Estimated by a model fitted to DFT

Crystal  Symmetry  Case  Theory  Remark  Result
monoclinic ZrO2  P21/c  As_O-N_O complex  ML-HSE06  shallow levels aren't counted  +8/+6 thermodynamic level (from VBM) 0.56 eV
c-BN  -  1NN complex of an extra K atom between lattice sites with one Hf atom in place of a host B atom  ML-predicted HSE06  shallow levels aren't counted  transition level above valence band (+1/0) 4.3 eV
InGaZnO4  P2/m  P_In-F_i pair, an ordered alloy  ML-predicted HSE06  shallow levels aren't counted  location of ε(+2/+1) above the valence band edge 0.28 eV
polar orthorhombic HfO2  -  Zr at a site normally held by Hf immediately neighbouring Lu at a site normally held by Hf  ML-HSE06  shallow levels aren't counted  E(0/-1) − E_VBM 0.56 eV
alpha-Al2O3  R-3c  Cu on the Al site next to Si in place of one Al atom  ML-HSE06  shallow levels aren't counted  ε(0/-1) referenced to the valence band edge 3.5 eV
zircon, ZrSiO4  -  Mn in place of one Si atom paired with a Nb atom occupying a Zr site  ML-predicted HSE06  shallow levels aren't counted  transition level for +2/+1 relative to the VBM 1.35 eV
diamond cubic Si  -  Ag replacing a Si atom next to a P atom occupying a Si site  surrogate HSE06  shallow levels aren't counted  transition level above valence band (0/-1) 0.85 eV
beta-Si3N4  -  nearest-neighbor pair of tellurium at a nitrogen site and gallium on the silicon site  ML-estimated HSE06  shallow levels aren't counted  thermodynamic charge transition level (+2/+1) from the valence band 0.53 eV